A fitted model's guesses for real and hypothetical materials (not calculations):

Within ML-r2SCAN, NaCaPO₄ (sodium calcium orthophosphate) (Pnma) (remark: without LO-TO splitting) is found to have a top optical phonon of 1115 cm⁻¹.